According to ML-r²SCAN, the (131) surface of PuIn5 in Cmmm has a γ_surf of 0.6 J/m^2.